Surrogate-model predictions

According to estimated r2SCAN+rVV10, TaIr3(111) on HfC(100) has a work per unit area to separate the interface into two free surfaces of 3.24 J/m2.
At the estimated r2SCAN+rVV10 level, CoPt(101) on W2C(010) shows a work per unit area to separate the interface into two free surfaces of 4.8 J/m2.
According to estimated r2SCAN+rVV10, NbIr3(110) on TaSe3(001) has a work per unit area to separate the interface into two free surfaces of 2.46 J/m2.
According to estimated r2SCAN+rVV10, LaRh(111) on Co2FeGa(100) has a work per unit area to separate the interface into two free surfaces of 3.02 J/m2.
According to estimated r2SCAN+rVV10, Sr3Sn2O7(100) on AgGaS2(101) has a work per unit area to separate the interface into two free surfaces of 0.86 J/m2.
At the estimated r2SCAN+rVV10 level, CuPd(110) in contact with pseudobrookite-type Ta3N5(110) (remark: this method failed its lab check) shows a reversible work per unit area to separate the interface into two free surfaces of 1.82 J/m2.
According to estimated r2SCAN+rVV10, Ru(10-11) on MoSi2(101) has a work per unit area to separate the interface into two free surfaces of 5.07 J/m2.
At the estimated r2SCAN+rVV10 level, Fm-3m ThN(100) on Pm-3m LaZn(110) shows a work per unit area to separate the interface into two free surfaces of 1.68 J/m2.
At the estimated r2SCAN+rVV10 level, BeS(110) on InAs(110) shows a work per unit area to separate the interface into two free surfaces of 0.28 J/m2.
According to estimated r2SCAN+rVV10, Pd(110) on NaInS2(10-14) (remark: this method failed a lab check: work of separation) has a work per unit area to separate the interface into two free surfaces of 1.71 J/m2.
According to estimated r2SCAN+rVV10, Ti3SiC2(0001) on rhombohedral Al2O3(01-12) (remark: this method failed a lab check: work of separation) has a work per unit area to separate the interface into two free surfaces of 2.53 J/m2.
At the estimated r2SCAN+rVV10 level, Im-3m Cr(111) on Pm-3m LaPd3(100) shows a work per unit area to separate the interface into two free surfaces of 3.95 J/m2.